Surrogate-model predictions

| Formula | Theory | Work per unit area to separate the interface into two free surfaces [J m⁻²] |
|---|---|---|
| β-WP₂(021) on a cubic tantalum carbide (100) substrate | estimated r²SCAN+rVV10 | 1.5 |